Values estimated by a neural network for materials that may not exist:

With ML-r2SCAN+rVV10, we obtain for strontium antimonide (Sr2Sb) (Pnma, no. 62) a plasma frequency of 0.96 eV. With ML-r2SCAN+rVV10 with HSE06 band edges, we obtain for a Pna2_1 ZnGeN2 (010)/Pm-3m LaAlS3 (110) stack a valence-band offset (ZnGeN2 minus LaAlS3) of -0.46 eV. With ML-HSE06+SOC, we obtain for In0.375Al0.4375Ga0.1875As0.3125Sb0.6875/InAs, (001) orientation, at the in-plane lattice constant of GaSb (remark: this method failed a lab check) a valence-band offset (In0.375Al0.4375Ga0.1875As0.3125Sb0.6875 minus InAs) of 0.30 eV. Calculations on C on N's site in N2SeS2O2 (C2/c) with an ML model of the study of a defect (r2SCAN+rVV10, against HSE06's band edges) (remark: further charges may be stable) yield a mid-gap defect formation energy in the most favourable chemical-potential limit of 3.04 eV. Calculations on the Ni4B3–GaAs (110) interface with ML-r2SCAN meta-GGA yield an energy per unit interface area of 1.26 J/m². With ML-r2SCAN meta-GGA, we obtain for copper potassium indium sulfide (CuK2InS4) (I-42m, no. 121) a high-frequency relative permittivity of 6.41. Calculations on crystalline NbCoN2 on amorphous SiO2 with ML-r2SCAN meta-GGA (remark: a learned potential made the glass) yield a work of adhesion W_ad for rigid separation of 0.83 J/m². With an ML model of the study of a defect (r2SCAN, against HSE06's band edges), we obtain for As incorporated on the Se sublattice in BaPd(SeO3)2 (C2/c, no. 15) (remark: further charges may be stable) a mid-gap defect formation energy in the most favourable chemical-potential limit of 1.11 eV.